Crystal	Symmetry	Theory	Largest energy harvesting figure of merit e31,f²/ε [GPa]
MnAl7SbSe7	P-421m	ML-r²SCAN+rVV10 and r²SCAN	0.16
Ca3Li2Nb2O9	R32	ML-r2SCAN meta-GGA	1.92
BaMn2(PO4)2	P1	ML-r²SCAN+U and HSE06	2.20
La2Na3O40P9Sn6	P4_2cm	ML-r2SCAN meta-GGA	0.57
InSiP	R3m	ML-r2SCAN meta-GGA	0.10
ZnBOS	I212121	ML-r2SCAN meta-GGA	1.37
CaO12Sr3Zr4	Pm	ML-r2SCAN meta-GGA	0.36
Al2BaO6Si	C2	ML-r2SCAN meta-GGA	2.51
Be2GeS4	P-42m	ML-r2SCAN meta-GGA	0.31
AsF6InZn	P3	ML-r²SCAN+U+rVV10 and HSE06	3.95
Mg3N4W	Pmn2_1	ML-r2SCAN meta-GGA	16.21
Ag2In2STe3	C2	ML-r²SCAN+rVV10 and r²SCAN	0.47
In7GeIrO8	F-43m	ML-r2SCAN meta-GGA	3.02
Ga3PSe2Te	Cm	ML-r²SCAN+rVV10 and r²SCAN	0.28
Ir5Sb5Ti4	I-4	ML-r2SCAN meta-GGA	3.26
Ba3S7Ti2	Fmm2	ML-r2SCAN meta-GGA	2.43
GeKS4Y	P2_1	ML-r²SCAN+rVV10 and r²SCAN	0.34
Cd2MgS3	Cmc2_1	ML-r2SCAN meta-GGA	3.70
ZnV3O8	P1	ML-r²SCAN+U and HSE06	3.55
GeO6Zn4	P3	ML-r2SCAN meta-GGA	6.91
BrH15N3NaO3Si6	P31c	ML-r²SCAN+rVV10 and r²SCAN	0.21
AsCrMg6O18Ti4	P4_2nm	ML-r²SCAN+U and HSE06	0.79
GaN4Sc3	Cm	ML-r2SCAN meta-GGA	14.09
Ca3Na6O26S6Si	Cc	ML-r2SCAN meta-GGA	0.73